A fitted model's guesses for real and hypothetical materials:

Q: What does ML-r2SCAN give for GaMg3Ca4 (P4/mmm)?
A: The plasma frequency ωp is 4.9 eV.

Task: estimate the ML-r2SCAN result for InPt4Nd (F-43m).
Answer: plasma frequency ωp 3.5 eV